The ML-estimated point of fusion of F is close to 81 K.
The tabulated ML-estimated fusion temperature of Fe0.99In0.01Cl3 is 515 kelvins.
For CsI2Cl3: ML-estimated melting temperature T_m ≈ 478 K